| formula | symmetry | case | theory | remark | result |
|---|---|---|---|---|---|
| W3Zr deposited on amorphous SiO2 | - | - | ML-DFT-r2SCAN | a learned potential made the glass | rigid work of separation 2.4 J m⁻² |
| Cs4AuI3 | #229 | (100) facet, from the bulk band edges | ML-DFT-HSE06 | - | VBM depth below vacuum 5.0 eV |
| Ta2GeP3 | #44 | - | ML-DFT-r2SCAN | - | bulk resistivity at room temperature 38 uOhm cm |
| AgZnAsS3 | #9 | - | ML-DFT-r2SCAN | - | heat of formation -0.4 eV/atom |
| Cr9S8 | #1 | - | ML-r2SCAN+rVV10 | - | m_h* 5 m₀ |
| TlIn5S6 | P21/m | S migration by the interstitial mechanism, path: the easiest | ML-HSE06 on a learned potential's paths | - | migration energy 1.4 eV |
| trigonal Si3N4(10-10)/PbSe(111) heterojunction | - | - | ML-r2SCAN+rVV10 with HSE06 band edges | - | valence band offset E_v(Si3N4) − E_v(PbSe) -1.6 eV |
| crystalline Ni3MgN4 deposited on amorphous HfO2, interfacial oxygen 7 nm⁻² | - | - | ML-DFT-r2SCAN | a learned potential made the glass; this method failed a lab check | effective gate work function φ_m,eff 4.9 eV |